According to ML-r2SCAN meta-GGA, orthorhombic Ba3GaIn12Pa2W4 (#49) has a real part of the dielectric function at 633 nm of 2.7. At the ML-r2SCAN meta-GGA level, monoclinic Ag2P5Pd5 (#12) shows a real part of the dielectric function at 633 nm of -1.5. According to ML-r2SCAN meta-GGA, tetragonal AuFeZr6 (#139) has a real part of the dielectric function at 633 nm of -7.1. According to ML-r2SCAN meta-GGA, tetragonal Ir4Pt12Rh8Sb9Sn3 (#119) has a real part of the dielectric function at 633 nm of 1.4. At the ML-r2SCAN meta-GGA level, SrCo3Ni2 (P6/mmm) shows a real part of the dielectric function at 633 nm of -5.9. At the ML-r2SCAN meta-GGA level, monoclinic MnNbRhRu (#8) shows a real part of the dielectric function at 633 nm of 8.8. According to ML-r2SCAN meta-GGA, orthorhombic Al4Co3Zn (#60) has a real part of the dielectric function at 633 nm of 2.0. At the ML-r2SCAN meta-GGA level, monoclinic Al2Ge4Mg3 (#12) shows a real part of the dielectric function at 633 nm of 14.8. According to ML-r2SCAN meta-GGA, tetragonal Al2FeNi (#123) has a real part of the dielectric function at 633 nm of -1.8. At the ML-r2SCAN meta-GGA level, orthorhombic Ge3La2Ni (#69) shows a real part of the dielectric function at 633 nm of 5.1. At the ML-r²SCAN+rVV10 level, Ba3In2SnBi6 (P-3m1) shows a real part of the dielectric function at 633 nm of -6.3. At the ML-r2SCAN meta-GGA level, Ba6Mg2In3Ga9Ni2 (P4/mmm) shows a real part of the dielectric function at 633 nm of -5.0. At the ML-r2SCAN meta-GGA level, orthorhombic Au4Ba6GdIr2Y2 (#26) shows a real part of the dielectric function at 633 nm of -1.8. According to ML-r2SCAN meta-GGA, tetragonal BCoCuLa2 (#123) has a real part of the dielectric function at 633 nm of -1.7. According to ML-r²SCAN+rVV10, rhombohedral Ca2SiZn (#160) has a real part of the dielectric function at 633 nm of -1.4. At the ML-r2SCAN meta-GGA level, orthorhombic Ba2Ir3Sn9 (#63) shows a real part of the dielectric function at 633 nm of 7.7.